Machine-learning estimates for materials that may not exist

ML-r2SCAN+rVV10 run on (010)-oriented Na3InAs2 surface (P21/c, monoclinic) finished: ionization potential = 3.32 eV
ML-DFT (r2SCAN) run on PbGeO4 (I-4), (110) surface finished: ionization potential = 8.26 eV
ML-DFT (r2SCAN) run on (0001)-oriented Ba2OCl2 surface (P-3m1, trigonal) finished: ionization potential = 6.80 eV
ML-r2SCAN+rVV10 run on (03-1)-oriented AgAlSeS surface (P1, triclinic) finished: ionization potential = 5.95 eV